Machine-learning estimates, not calculations

According to ML-estimated r2SCAN+rVV10, a Fm3̄m VH₂(111)/Pa3̄ PdAs₂(111) stack has an ideal work of separation (W_sep) of 1.67 J/m^2. According to ML-estimated r2SCAN+rVV10, a P6₃/m Ti₃Se₄(101̄0)/Fm3̄m Al(111) stack has an ideal work of separation (W_sep) of 1.29 J/m^2.